Y2NiPt7 (Cm) by ML-DFT (r2SCAN) => resistivity × MFP, worst axis 25.2 ×10⁻¹⁶ Ω m²
Zn$_3$Ba (No. 47) by ML-DFT (r2SCAN) => resistivity × MFP, worst axis 27.4 ×10⁻¹⁶ Ω m²
YRh2Ba3 (P6/mmm) by ML-DFT (r2SCAN) => resistivity × MFP, worst axis 38.0 ×10⁻¹⁶ Ω m²
Ru3GaGe2 (P212121) by ML-DFT (r2SCAN) => resistivity × MFP, worst axis 30.2 ×10⁻¹⁶ Ω m²
BiCu$_{12}$Mg$_3$ (No. 123) by ML-DFT (r2SCAN) => resistivity × MFP, worst axis 12.8 ×10⁻¹⁶ Ω m²
Nb$_3$ZrAs$_4$ (No. 20) by ML-DFT (r2SCAN) => resistivity × MFP, worst axis 38.0 ×10⁻¹⁶ Ω m²
AgZr$_4$Mg$_7$Ba$_2$Sb (No. 166) by ML-DFT (r2SCAN) => resistivity × MFP, worst axis 72 ×10⁻¹⁶ Ω m²
B$_3$SnN$_2$ (No. 194) by ML-DFT (r2SCAN) => resistivity × MFP, worst axis 215 ×10⁻¹⁶ Ω m²